Neural-network predictions for possibly hypothetical materials

At the ML-HSE06 level, Cs2LiPrF6 (I4/m, #87) shows an electronic permittivity of 2.2.
At the ML-r2SCAN+rVV10 level, a PdHg(101)/tetragonal GeO2(110) junction (remark: this method failed a lab check) shows a work of separation of 0.9 J/m².